ML-r2SCAN predicts that FeRh6Cd (space group C2/m) has an elastic constant C33 of 348 GPa.
ML-r2SCAN gives CuFe2Sc3 (space group P4/mmm) an elastic constant C33 of 116 GPa.
ML-r2SCAN+U gives Ti4Fe2Cu2O13 (space group P21/m) an elastic constant C33 of 249 GPa.
ML-r2SCAN gives Au3Pd2Mg3 (space group P-62m) an elastic constant C33 of 145 GPa.